Approximate values from a learned model for known or invented materials (not calculations).

non-crystalline Si–Sr–Al–O–N (31.7 at.% Si, 2.1 at.% Sr, 1.8 at.% Al, 56.6 at.% O and 7.7 at.% N)
functional: ML-r²SCAN
remark: a learned potential made the glass
estimated gap with tail states: 3.95 eV

rhombohedral MoS2(0001)/cubic Cu3NbSe4(110), fit 2
functional: ML-r2SCAN+rVV10
remark: this method failed a lab check
work per unit area to separate the interface into two free surfaces: 0.40 J/m2

amorphous Si50Nb27Zn23 oxide
functional: ML-r²SCAN
remark: a learned potential made the glass
DC dielectric constant: 8.5

TiTaP2 (space group P-3m1)
functional: ML-PBEsol
modulus of rigidity (G): 103 GPa

trigonal PtS2(0001)/tetragonal CdSiAs2(110) heterostructure
functional: ML-r2SCAN+rVV10 with HSE06 band edges
VBM of PtS2 relative to CdSiAs2: -0.36 eV

Mo (space group Im-3m), dilute Ir solute
functional: ML-r²SCAN
enthalpy of solution from the pure element: 0.34 eV

amorphous Si51Ca30Al19 oxynitride with 27% N
functional: ML-r2SCAN with HSE06's shift
remark: a learned potential made the glass; this method failed a lab check
estimated Tauc gap: 5.35 eV

V on SiGe(001)
functional: ML-r2SCAN with HSE06 band edges
remark: this method failed a lab check
electron Schottky barrier: 0.65 eV

calcium tellurate (space group I41/a), F substituting for O (FO)
functional: ML-r2SCAN with HSE06 band edges
remark: further charges may be stable
acceptor level (−/0) above E_v: 2.75 eV

Co3Hf on an amorphous HfO2 substrate
functional: ML-r²SCAN
remark: a learned potential made the glass
rigid work of separation: 3.04 J/m2

MnFeRuGa (space group F-43m)
functional: ML-r2SCAN, quasi-harmonic to first order
mean linear thermal expansion coefficient at 300 K from r2SCAN: 11.2 ppm/K

CuZn14CdO16 (space group Pmmm)
functional: ML-r2SCAN+U
modulus of rigidity (G): 68 GPa

SnP2S6 (space group R3), (2-1-16) surface
functional: ML-r2SCAN+rVV10
E_surf: 0.32 J/m2

Ti2Te4Se3S (space group P4/n)
functional: ML-r²SCAN
mean linear CTE at 300 K: 18.0 ppm/K

Cd5Se4S (space group I-4m2), Se self-interstitial (Se(i))
functional: ML-HSE06
remark: further charges may be stable
donor level (0/+) above E_v: 0.42 eV

non-crystalline Al22Zr13.8La1.5O62.8
functional: ML-r²SCAN
remark: a learned potential made the glass
DC dielectric constant: 14.9